Estimated by a model fitted to DFT

1. wurtzite GaN (P63mc), C on Ga's site next to Cl on N's site: ML-HSE (remark: shallow levels aren't counted) (+/3+) thermodynamic transition level above the valence band edge 2.17 eV
2. rutile TiO₂, defect pair of Hf replacing Ti and a Cu interstitial: estimated HSE (remark: shallow levels aren't counted) (+/2+) thermodynamic transition level above the valence band edge 1.71 eV
3. beta-Ga₂O₃ (#12), defect pair of Ag replacing Ga and S replacing O: ML-HSE (remark: shallow levels aren't counted) (2−/0) thermodynamic transition level above the valence band edge 2.51 eV
4. AlAs, defect pair of In replacing Al and a vanadium interstitial: ML-predicted HSE (remark: shallow levels aren't counted) (+/2+) thermodynamic transition level above the valence band edge 0.68 eV
5. corundum (Al₂O₃), defect pair of S replacing O and a native O interstitial: ML-HSE (remark: shallow levels aren't counted) (2−/0) thermodynamic transition level above the valence band edge 4.48 eV
6. InP, defect pair of Ga replacing P and La replacing In: ML-HSE (remark: shallow levels aren't counted) (−/0) thermodynamic transition level above the valence band edge 0.88 eV
7. wurtzite BeO (P63mc), As on Be's site next to interstitial Cl: ML-estimated HSE (remark: shallow levels aren't counted) (2−/0) thermodynamic transition level above the valence band edge 6.69 eV
8. 4H-SiC, defect pair of Cl replacing Si and S replacing C: ML-predicted HSE (remark: shallow levels aren't counted) (2+/3+) thermodynamic transition level above the valence band edge 0.92 eV
9. hexagonal La2O3 (P-3m1), Sc on La's site next to interstitial Li: ML-HSE (remark: shallow levels aren't counted) (0/+) thermodynamic transition level above the valence band edge 4.9 eV
10. diamond cubic Si (Fd-3m), interstitial Co next to interstitial Si: ML-estimated HSE (remark: shallow levels aren't counted) (−/0) thermodynamic transition level above the valence band edge 0.95 eV
11. HfZrO4 (Pc), Ge on Hf's site next to La on Hf's site, an ordered alloy: ML-estimated HSE (remark: shallow levels aren't counted) (0/+) thermodynamic transition level above the valence band edge 0.58 eV
12. beta-Si₃N₄ (#176), defect pair of P replacing Si and a Mn interstitial: ML-HSE (remark: shallow levels aren't counted) (3−/2−) thermodynamic transition level above the valence band edge 5.39 eV